Estimated by a model fitted to DFT

MgO (Fm-3m), complex of Cu on the Mg site and a P atom occupying a Mg site / surrogate HSE06 / binding energy (positive if they attract) (Cu_Mg(+1) + P_Mg(+3) → Cu_Mg–P_Mg(+4)): -0.59 eV
monoclinic ZrO2, Mg-on-Zr substitution and As on the O sublattice on neighbouring sites / ML-predicted HSE06 (remark: shallow levels aren't counted) / -1/-3 charge-state transition energy above the VBM: 3.13 eV
CaF2 (Fm-3m), Au_i with charge +3, fluorite-type / surrogate HSE06 / kinetic barrier to long-range diffusion: 2.18 eV
bixbyite O$_3$Sc$_2$, migration of the vanadium interstitial, q=+5 / ML-predicted DFT-r2SCAN / migration barrier: 1.85 eV